Wherever a method is named below, the value is a machine-learned estimate of what it would give, not a calculation or measurement. Some random noise has been added.

For a N–Mn defect pair (N_i–Mn_i) in CuAu-type InGaAs2 (an ordered alloy), the ML-predicted DFT-HSE06 E_bind (positive = bound) for neutral pair from neutral constituents is 2.5 eV.
As for a defect pair of a silicon-site vacancy and nickel at an interstitial site in HfSiO₄ (I4₁/amd), the binding energy Eb (neutral defects, > 0 is attractive) with ML-predicted DFT-HSE06 comes out at 9.6 eV.
For the complex formed by a substitutional beryllium impurity and a vacancy in diamond (carbon), we find the ML-predicted DFT-HSE06 E<sub>b</sub> for neutral pair from neutral constituents (energy cost of separating the pair) to be about 3.84 eV.
Checked the ML-predicted DFT-HSE06 stepwise interstitial binding energy for a vacant site bordered by three N in substitutional positions in germanium with a single Pt interstitial attached (remark: all defects neutral) and got 1.1 eV.
The ML-predicted DFT-r2SCAN data give the relaxed adhesion energy (work per area to split the interface, minimized over which surface keeps the impurity) for the Cr(110)/Pd2Si(11-21) (Fe2P structure) boundary decorated with 13.2 atoms/nm² of H (remark: not checked against measurements) as about 1.9 J/m2.
